Estimated by a model fitted to DFT

beta-SiC, C antisite on the Si site next to a vanadium-on-C substitution by estimated DFT-HSE06 -> pair binding energy (C_Si⁰ + vanadium_C²⁺ -> (C_Si-vanadium_C)²⁺, positive means attraction) 1.98 eV
monoclinic HfO2, Be-Sr pair (Be_Hf–Sr_Hf) by estimated DFT-HSE06 -> pair binding energy (Be_Hf²⁻ + Sr_Hf²⁻ -> (Be_Hf-Sr_Hf)⁴⁻, positive means attraction) -0.15 eV
rutile TiO2 (space group P42/mnm), As on Ti's site next to B on Ti's site by surrogate DFT-HSE06 -> pair binding energy (As_Ti⁻ + B_Ti⁻ -> (As_Ti-B_Ti)²⁻, positive means attraction) 0.26 eV
α-quartz SiO2 (space group P3221, trigonal), Zn-O pair (Zn_Si–O_i) by surrogate DFT-HSE06 -> pair binding energy (Zn_Si⁰ + O_i⁰ -> (Zn_Si-O_i)⁰, positive means attraction) 2.23 eV
zinc-blende GaAs (space group F-43m, cubic), Mg-Cu pair (Mg_Ga–Cu_i) by ML-estimated DFT-HSE06 -> pair binding energy (Fermi level at the valence band maximum, positive means attraction) 0.5 eV
α-Al2O3, C-Sn pair (C_Al–Sn_Al) by ML-DFT-HSE06 -> pair binding energy (C_Al³⁻ + Sn_Al⁻ + e⁻ -> (C_Al-Sn_Al)⁵⁻, positive means attraction) 1.89 eV
diamond-cubic Ge (space group Fd-3m, cubic), Cu-F pair (Cu_i–F_i) by surrogate DFT-HSE06 -> pair binding energy (Cu_i⁺ + F_i⁻ -> (Cu_i-F_i)⁰, positive means attraction) 0.46 eV
wurtzite AlN (space group P63mc, hexagonal), Zn-Fe pair (Zn_Al–Fe_i) by estimated DFT-HSE06 -> pair binding energy (Fermi level in the middle of the gap, positive means attraction) 0.94 eV